Surrogate-model predictions

4H-SiC, B substituting for C next to one K atom in an interstitial position
functional: ML-estimated HSE06
binding energy (positive if they attract) (Fermi level at the conduction band's bottom): 0.83 eV

LaAlO3, mobile interstitial As [-1], rhombohedral
functional: ML-r2SCAN
hopping barrier for long-range diffusion: 0.99 eV

monoclinic HfO2 (space group P21/c), complex of rhenium in place of one hafnium atom and a H_i interstitial
functional: ML-HSE06
remark: shallow levels aren't counted
E(+1/0) − E_VBM: 3.69 eV

TiO2, P_Ti bound to a nearest-neighbour Ti vacancy [-3], rutile
functional: ML-r2SCAN
migration barrier: 1.94 eV

α-Al2O3, Ta atom occupying an Al site beside Ca at an Al site
functional: ML-predicted HSE06
reaction energy gain for Ca_Al(-1) + Ta_Al(0) → Ca_Al–Ta_Al(-1): 0.27 eV

rutile GeO2 (space group P42/mnm), one Sc atom in place of a host Ge atom immediately neighbouring Zr at a site normally held by Ge
functional: ML-estimated HSE06
reaction energy gain for Sc_Ge(0) + Zr_Ge(0) → Sc_Ge–Zr_Ge(0): 0.19 eV

zinc-blende InP (space group F-43m), complex of Ga in place of one In atom and a vacant In site
functional: surrogate HSE06
remark: shallow levels aren't counted
(-2/-3) level measured from the valence band maximum: 1.05 eV

monoclinic ZrO2 (space group P21/c), Ba on Zr's site next to Hf on Zr's site
functional: ML-predicted HSE06
energy gain upon Ba_Zr(0) + Hf_Zr(0) → Ba_Zr–Hf_Zr(0): 0.04 eV